Machine-learning estimates, not calculations

| Formula | Space group | System | Theory | Migration barrier [eV] |
|---|---|---|---|---|
| tetragonal ZrO2 | P42/nmc | cobalt interstitial migration, +3 charge state | ML-estimated r²SCAN | 2.38 |
| zinc-blende BAs | F-43m | diffusion of boron-site hafnium via boron vacancies, -4 charge state | ML-HSE06 | 3.97 |
| zinc-blende ZnTe | F-43m | arsenic interstitial migration, neutral | ML-predicted HSE06 | 0.45 |
| wurtzite BeO | P63mc | scandium interstitial migration, +3 charge state | ML-HSE06 | 1.92 |
| Ge | Fd-3m | Se migration by the interstitial mechanism, diamond-cubic, charge 0 | ML-predicted HSE06 | 1.4 |
| zinc-blende ZnS | F-43m | ruthenium interstitial migration, +1 charge state | estimated HSE06 | 0.81 |
| fluorite-type CaF2 | Fm-3m | lanthanum interstitial migration, +3 charge state | ML-predicted r²SCAN | 3.03 |
| GaP | F-43m | F migration by the vacancy mechanism, zinc-blende, on P's site, paired with a vacancy of P, charge +1 | ML-predicted HSE06 | 2.7 |
| SiC | F-43m | As migration by the vacancy mechanism, 3C, on C's site, paired with a vacancy of C, charge +1 | ML-predicted r²SCAN | 5.79 |
| rock-salt ZrN | Fm-3m | diffusion of zirconium-site tellurium via zirconium vacancies | ML-predicted r²SCAN | 3.77 |
| orthorhombic YF3 | Pnma | boron interstitial migration, +3 charge state | surrogate r²SCAN | 1.07 |
| In2O3 | Ia-3 | Ga migration by the vacancy mechanism, bixbyite, on In's site, paired with a vacancy of In, charge -3 | estimated r²SCAN | 2.13 |
| zinc-blende ZnSe | F-43m | barium interstitial migration, +2 charge state | ML-estimated r²SCAN | 1.17 |
| AlAs | F-43m | He migration by the interstitial mechanism, zinc-blende, charge 0 | ML-predicted r²SCAN | 0.99 |
| rutile TiO2 | P42/mnm | antimony interstitial migration, -1 charge state | surrogate r²SCAN | 1.08 |
| GaAs | F-43m | Si migration by the interstitial mechanism, zinc-blende, charge -2 | ML-HSE06 | 0.9 |
| diamond-cubic C | Fd-3m | diffusion of carbon-site silver via carbon vacancies, -2 charge state | ML-estimated r²SCAN | 8.63 |
| rutile GeO2 | P42/mnm | platinum interstitial migration, +2 charge state | ML-r²SCAN | 1.21 |